Task: estimate the ML-DFT (r2SCAN) result for the (101) surface of Po2HfO6 (space group P2/m).
Answer: E_vac − E_VBM 6.2 eV

Q: What does ML-r2SCAN+rVV10 give for a (100) slab of Br₂NTa (space group C2, monoclinic)?
A: The E_vac − E_VBM is 6.8 eV.

Q: What does ML-DFT (r2SCAN) give for a (111) slab of ordered GaAs₀.₈₇₅P₀.₁₂₅ (space group F4̄3m, cubic)?
A: The E_vac − E_VBM is 5.2 eV.

Task: estimate the ML-r2SCAN+rVV10 result for a (0001) slab of Se₂TbTl (space group R3̄m, rhombohedral) (remark: 4f levels left out).
Answer: E_vac − E_VBM 4.2 eV

Task: estimate the ML-DFT (r2SCAN) result for a (0001) slab of Ca₂Na₂O₃ (space group R3̄m, rhombohedral).
Answer: E_vac − E_VBM 2.3 eV

Q: What does ML-DFT (r2SCAN) give for a (112) slab of Ga₂S₄Sr (space group Cccm, orthorhombic)?
A: The E_vac − E_VBM is 6.1 eV.

Q: What does ML-DFT (r2SCAN) give for the (100) surface of NaBe2GaO4 (space group I-42m)?
A: The E_vac − E_VBM is 6.2 eV.

Task: estimate the ML-r2SCAN+rVV10 result for a (011) slab of K₂O₂Sn (space group P1̄, triclinic).
Answer: E_vac − E_VBM 3.2 eV

Task: estimate the ML-DFT (r2SCAN) result for a (0001) slab of GeLaTe₃ (space group R3̄, rhombohedral).
Answer: E_vac − E_VBM 6.1 eV

Task: estimate the ML-DFT (r2SCAN) result for a (111) slab of ordered ZnI₀.₅Br₂.₅ (space group C2, monoclinic).
Answer: E_vac − E_VBM 6.6 eV

Task: estimate the ML-DFT (r2SCAN) result for a (011̄2) slab of Bi₂Ca₃O₉Rb₂ (space group R32, rhombohedral).
Answer: E_vac − E_VBM 4.5 eV

Task: estimate the ML-DFT (PBEsol) result for the (101) surface of Cu2(OH)3Cl (space group C2/m).
Answer: E_vac − E_VBM 5.7 eV